# Learned estimates of DFT results for known or invented materials (not simulated directly)

Crystal & Space group & Case & Method & Remark & Result \\
\hline
CoMnPd$_2$(100) surface & Fm$\bar{3}$m & - & ML-r²SCAN & - & surface energy per unit area 1.80 J/m^2 \\
Mo$_3$CrO$_{12}$ & P$\bar{1}$ & - & ML-r2SCAN+rVV10 & - & electron band mass 4.0 m_0 \\
Fm-3m Mg2Ge(111) on P63/mmc CuScO2(10-10) & - & - & ML-r2SCAN+rVV10 & this method failed a lab check & interfacial work of separation 0.80 J/m^2 \\
Hf dissolved in Ni at 600 K & - & - & ML-r²SCAN & - & Gibbs energy of GB segregation -0.90 eV \\
AlMn$_3$Ti & Cm & - & ML-r²SCAN & - & plasma energy ħω_p 1.82 eV \\
In$_2$Po$_3$ & C2/m & - & ML-r2SCAN+D4 & - & incompressibility 19.1 GPa \\
AlInSe$_3$ & P6$_1$ & one selenium and one aluminum atom with their lattice sites swapped, charge: 0 & ML-r²SCAN & - & formation energy of a close antisite pair 3.28 eV \\
MgZn2Al & P4/mmm & - & ML-r²SCAN & - & predicted E$_{gap}$ 0.00 eV \\
In$_3$SiO$_6$ & R$\bar{3}$ & - & ML-r²SCAN & - & predicted E$_{gap}$ 0.00 eV \\
rhodium vanadate & Cmcm & substitutional Cd on the Rh site (Cd$_\text{Rh}$) & ML-DD-RSH-CAM & further charges may be stable & (+/0) thermodynamic transition level above the valence band edge 0.58 eV \\
FeB$_{31}$N$_{32}$ & Imm2 & - & ML-HSE06 & - & formation energy per atom -1.19 eV per atom \\
RbCN(011) surface & Pmmn & from the bulk band edges & ML-HSE06 & - & IP 6.99 eV \\